Approximate values: calculated results with some random noise added.

The table lists the approximate r²SCAN+rVV10 with HSE06 band edges CBO (film relative to the substrate) for MoSe2(0001) (P63/mmc) with a TlInS2(0001) (P63/mmc) overlayer as about -0.35 eV.
For Li on Ga's site next to Zr on Ga's site in β-Ga2O3 (C2/m), the E_b (neutral pair from neutral constituents, positive means attraction) expected from approximate HSE06 hybrid DFT is about 3.70 eV.
The approximate HSE06 hybrid DFT E_b (Fermi level at the valence band maximum, positive means attraction) for hydrogen in an interstitial position paired with nitrogen in an interstitial position in 4H-silicon carbide (remark: N_i can rearrange into a lower defect) is 0.8 eV.
For the (0/2−) defect level above the top of the valence band for hydrogen in an interstitial position paired with hydrogen in an interstitial position in 4H-silicon carbide, the approximate r2SCAN meta-GGA value is 2.72 eV.
What does approximate r2SCAN meta-GGA give for the [0 0 1] migration barrier of Zr migration by the interstitial mechanism in Si3N4 (P63/m, β-phase, charge +2, unpaired electrons: 2)? about 1.3 eV.
In this work, the (2+/2−) defect level above the top of the valence band for C on N's site next to a vacancy of Al in wurtzite AlN (P63mc) (remark: C_N–v_Al(+2) can rearrange into a lower defect; C_N–v_Al(+2) may not be converged; C_N–v_Al can rearrange into a lower defect) at the approximate HSE06 hybrid DFT level is 2.50 eV.
The value we adopt for the approximate r2SCAN meta-GGA relative energy (In site in bulk-like In0.5Ga0.5As vs. main interface site) of Ge replacing Al, Ga or In at the interface of In0.5Al0.5As grown on (001) In0.5Ga0.5As (1.44×10¹⁴ per cm²) is about 0.0 eV.
Within the approximate HSE06 with spin–orbit coupling approximation, the segregation energy with respect to a bulk site for P for Ge in plane 2 (site 1, with 4 Ge as neighbours) at a contact of amorphous Ni0.50Ge0.50 on Ge, sample 3 takes the value about -0.7 eV.
At the approximate r2SCAN meta-GGA level, the acceptor ionization energy (0/1−) for aluminum replacing hafnium paired with tungsten replacing hafnium in monoclinic ordered Hf0.5Zr0.5O2 (Pc, No. 7, an ordered alloy) is about 3.20 eV.
